Estimated by a model fitted to DFT

| Crystal | Theory | Remark | Ideal work of separation [J/m^2] |
|---|---|---|---|
| I-43d Y2C3(110) on C2/c Cu6Sn5(100) | ML-r²SCAN+rVV10 | - | 1.98 |
| B(01-12) [R-3m] covered by Mo(100) [Im-3m] | ML-r²SCAN+rVV10 | this method failed a lab check: work of separation | 4.88 |
| InSb(110) [F-43m] covered by TiSi₂(001) [Cmcm] | ML-r²SCAN+rVV10 | this method failed a lab check: work of separation | 1.08 |
| Ba₂HfS₄(001) [I4/mmm] covered by Ca₂Ge(011) [Pnma] | ML-r²SCAN+rVV10 | - | 0.85 |
| Pm-3n Nb3Sn(100) on F-43m GaP(110) | ML-r²SCAN+rVV10 | this method failed a lab check: work of separation | 2.38 |
| Pd₃Sn(111) [Pm-3m] covered by Mo₃Al₂C(100) [P4₁32] | ML-r²SCAN+rVV10 | - | 3.24 |
| Na₂PtO₂(010) [Immm] covered by CoSi₂(111) [Fm-3m] | ML-r²SCAN+rVV10 | this method failed a lab check: work of separation | 1.41 |
| Er(10-10) [P6₃/mmc] covered by Al(111) [Fm-3m] | ML-r²SCAN+rVV10 | - | 2.53 |
| RuO₂(110) [P4₂/mnm] covered by SrSn(010) [Cmcm] | ML-r²SCAN+rVV10 | - | 2.02 |
| ZnTe(111)B [F-43m] covered by DyCl₃(010) [Cmcm] | ML-r²SCAN+rVV10 | - | 0.2 |
| R-3m CuAlO2(01-12) on P-4m2 AlInAs2(112) [zincblende (110)] | ML-r²SCAN+rVV10 | - | 0.92 |
| VRh₃(100) [Pm-3m] covered by ZrSi₂(010) [Cmcm] | ML-r²SCAN+rVV10 | - | 6.22 |
| AgMg(110) on ZrC(110) (rock salt structure) | ML-r²SCAN+rVV10 | this method has passed no lab check, and failed one on pairs that react | 2.49 |
| Ni₃Sn₄(001) [C2/m] covered by Na(110) [Im-3m] | ML-r²SCAN+rVV10 | - | 1.14 |
| TcP₃(100) [Pnma] covered by TiTc(110) [Pm-3m] | ML-r²SCAN+rVV10 | this method failed a lab check: work of separation | 3.73 |
| GeTe(100) [Fm-3m] covered by Ga₄GeO₈(001) [C2/m] | ML-r²SCAN+rVV10 | - | 0.49 |
| CaF₂(111) [Fm-3m] covered by LaCd(100) [Pm-3m] | ML-r²SCAN+rVV10 | this method failed a lab check: work of separation | 0.58 |
| Cr(100) [Im-3m] covered by LaCuO₃(01-12) [R-3c] | ML-r²SCAN+rVV10 | - | 6.05 |
| Cu(110) [Fm-3m] covered by WC(10-11) [P-6m2] | ML-r²SCAN+rVV10 | - | 3.42 |
| LiTl(110) [Pm-3m] covered by ScGe₂(010) [Cmcm] | ML-r²SCAN+rVV10 | - | 1.38 |
| P6/mmm NbAu2(11-20) on P213 RhSi(110) | ML-r²SCAN+rVV10 | - | 3.42 |
| ZnTe(110) [F-43m] covered by CuCl(110) [F-43m] | ML-r²SCAN+rVV10 | - | 0.2 |
| Fm-3m LaMg3(110) on P63/mmc Be(10-10) | ML-r²SCAN+rVV10 | - | 2.37 |
| V₃Sb(110) [Pm-3n] covered by Co₂FeSi(110) [Fm-3m] | ML-r²SCAN+rVV10 | - | 5.47 |
| ZnSb(010) [Pbca] covered by Ge₃N₄(10-10) [P31c] | ML-r²SCAN+rVV10 | - | 1.65 |
| HfSi₂(010) [Cmcm] covered by Sb₂Te(0001) [P-3m1] | ML-r²SCAN+rVV10 | - | 1.42 |
| C2/m NbSb2(001) on I-4 Ti3Ge(101) | ML-r²SCAN+rVV10 | - | 3.35 |
| HfRu(110) [Pm-3m] covered by Al(110) [Fm-3m] | ML-r²SCAN+rVV10 | - | 3.24 |
| Mo₃Si(100) [Pm-3n] covered by FeNi(101) [P4/mmm] | ML-r²SCAN+rVV10 | - | 4.39 |
| C(111) (diamond structure)/La(001) interface | ML-r²SCAN+rVV10 | this method failed its lab check | 1.73 |
| P3121 IrGe4(10-11) on P-6m2 WN(10-10) | ML-r²SCAN+rVV10 | - | 0.97 |
| I4/mmm TiGa3(001) on Fm-3m Mg2Ge(111) | ML-r²SCAN+rVV10 | this method failed a lab check: work of separation | 1.52 |